ML estimates for known or invented materials:

| Compound | Symmetry | Method | Intrinsic resistivity at 300 K [uOhm cm] |
|---|---|---|---|
| WIr7 | Fm-3m | ML-PBEsol | 9.4 |
| tetragonal La5AuIn2 intermetallic | I4/mcm | ML-r2SCAN | 212 |
| orthorhombic Co6NiSn intermetallic | Amm2 | ML-PBEsol | 10.8 |
| Hg10BPd5Pt | Pmmm | ML-r2SCAN | 21.9 |
| hexagonal tantalum nickel boride (Ta8Ni7B6) | P-6 | ML-r2SCAN | 89 |
| orthorhombic scandium tantalum germanide (ScTa6Ge) | Pmmm | ML-r2SCAN | 92 |
| tetragonal Y2IrIn8 intermetallic | P4/mmm | ML-PBEsol + spin-orbit coupling | 19.3 |
| hexagonal RuCo2 intermetallic | P6/mmm | ML-PBEsol | 11.3 |
| Ta4Si3 | Fmmm | ML-r2SCAN | 51 |
| tetragonal Ir2CrAl intermetallic | P4/mmm | ML-PBEsol + spin-orbit coupling | 27.7 |
| Ba7Zn4Sn2Ge2Pd12 | C2/m | ML-r2SCAN | 65 |
| Pa5As4Se | Immm | ML-r2SCAN | 29.5 |
| orthorhombic Zr5Ti2C3N2 | Cmmm | ML-r2SCAN | 29.1 |
| Ti22Ag3Te2S24 | P4mm | ML-r2SCAN | 104 |
| trigonal scandium nickel platinum carbide (Sc8Ni2Pt3C7) | P-3m1 | ML-r2SCAN | 39.4 |
| orthorhombic hafnium telluride (Hf9Te2) | Pbam | ML-r2SCAN | 176 |
| Au3Sb4 | P4/mbm | ML-r2SCAN | 29.9 |
| hexagonal lanthanum iridium boride (LaIr3B2) | P6/mmm | ML-r2SCAN | 50 |
| orthorhombic aluminum gallium telluride (Al3Ga2Te) | Immm | ML-PBEsol + spin-orbit coupling | 17.5 |
| Sr4NiZn3 | Pmm2 | ML-PBEsol | 35.8 |
| orthorhombic iron rhenium carbide (Fe3ReC4) | Immm | ML-r2SCAN | 36.7 |
| cubic osmium antimonide (Os3Sb) | Pm-3n | ML-r2SCAN | 60 |
| tetragonal actinium cobalt silicide (AcCo2Si2) | I4mm | ML-PBEsol + spin-orbit coupling | 24.6 |
| trigonal ScBi3B2Ir2Pb | P-31m | ML-r2SCAN | 47 |
| Hf4FCl3 | Pm-3m | ML-r2SCAN | 65 |
| tetragonal Mg3Cu3Ni5Au intermetallic | P4/mmm | ML-r2SCAN | 7.1 |
| orthorhombic LiYSn2 intermetallic | Cmcm | ML-PBEsol + spin-orbit coupling | 41.0 |
| hexagonal TaPtAl intermetallic | P-62m | ML-r2SCAN | 65 |
| monoclinic ScTiNiIr intermetallic | C2/m | ML-PBEsol | 35.3 |
| hexagonal gold germanide (AuGe) | P63/mmc | ML-r2SCAN | 20.0 |
| hexagonal TmPdFe intermetallic | P-62m | ML-r2SCAN | 62 |
| rhombohedral Ho2Lu5Ge3B8W2 | R-3m | ML-r2SCAN | 45.3 |